| compound | space group | functional | hydrostatic bulk modulus [GPa] |
|---|---|---|---|
| NiRu2Sn | P4/mmm, tetragonal | ML-r²SCAN | 222 |
| AsScTi | I-42d, tetragonal | ML-r²SCAN | 109 |
| AgF5Zr | P2_1/c, monoclinic | ML-r²SCAN | 43 |
| Cr3LaMo4Rh8Si4 | P6_3/mmc, hexagonal | ML-r²SCAN | 201 |
| AuCuGe4 | Imm2, orthorhombic | ML-r²SCAN | 79 |
| Al16CoZnZr4 | P4_2/mmc, tetragonal | ML-r²SCAN | 107 |
| AlCu2Rh3 | P-4m2, tetragonal | ML-r²SCAN | 211 |
| Au2Ba6Zn | Fmmm, orthorhombic | ML-r²SCAN+rVV10 | 19 |
| Mg5MnSe6 | C2/m, monoclinic | ML-r²SCAN+rVV10 | 70 |
| NaLa2Cd2Sb7Te10 | R3m | ML-r²SCAN+rVV10 | 35 |
| Ca2Pt3Y | Cmmm, orthorhombic | ML-r²SCAN | 88 |
| AsCoSr | P4/nmm, tetragonal | ML-r²SCAN+rVV10 | 37 |
| GaO3Sr | P2_1/c, monoclinic | ML-r²SCAN+U | 83 |
| Ag4Ba3Sb4 | C2/m, monoclinic | ML-r²SCAN+rVV10 | 49 |
| HgV2W | Fm-3m, cubic | ML-r²SCAN | 167 |
| Ag6IrMgTi8 | P2_12_12_1, orthorhombic | ML-r²SCAN | 116 |
| C20H16 | P-1 | ML-r²SCAN | 13 |
| Al2HfMn2V | Pbam, orthorhombic | ML-r²SCAN | 97 |
| Ge3P4 | Fm-3m, cubic | ML-r²SCAN | 76 |
| ordered Ca5GeSe3.6S2.4 | C2/m, monoclinic | ML-r²SCAN+rVV10 | 55 |
| B2CaOs | Pnma, orthorhombic | ML-r²SCAN | 163 |
| Mn4PtHf3 | Pmmm | ML-r²SCAN | 117 |
| AgB2Ir2 | I4/mmm, tetragonal | ML-r²SCAN | 214 |
| AuBaSnZn2 | I4mm, tetragonal | ML-r²SCAN | 58 |
| Y4MgZn2In | R-3m | ML-r²SCAN | 58 |
| Al6Ba25Ca2Mg3Pt4 | R-3m, rhombohedral | ML-r²SCAN | 17 |
| CoLa2N2 | I4/mmm, tetragonal | ML-r²SCAN+rVV10 | 120 |
| Ir2WRu | Fm-3m | ML-r²SCAN | 329 |
| Mg2O12P3Te | Cc, monoclinic | ML-r²SCAN+U | 75 |
| GaRu8V4Zn3 | R-3m, rhombohedral | ML-r²SCAN | 249 |
| BeFe3Ta2 | R-3m, rhombohedral | ML-r²SCAN | 190 |
| CoFe2Ru3Si5 | Cmmm, orthorhombic | ML-r²SCAN | 257 |